Machine-learning estimates, not calculations

Formula	Symmetry	Case	Functional	Migration barrier [eV]
4H-silicon carbide	P6$_3$mc	Si-vacancy-assisted migration of Si-site N, singly negative	estimated r2SCAN meta-GGA	5.9